A fitted model's guesses for possibly hypothetical materials.

Crystal & Space group & System & Theory & Remark & Result \\
\hline
KBeP & P6$_{3}$/mmc, No. 194 & V$_\text{P}$ center, at the chemical potential limit most favorable to the defect & ML-r2SCAN with HSE06 band edges & further charges may be stable & formation energy with Fermi level in mid gap 1.53 eV \\
Li$_{3}$Zn$_{4}$VS$_{8}$(100) surface & P-4, No. 81 & - & ML-r2SCAN meta-GGA & - & surface energy 0.50 J/m² \\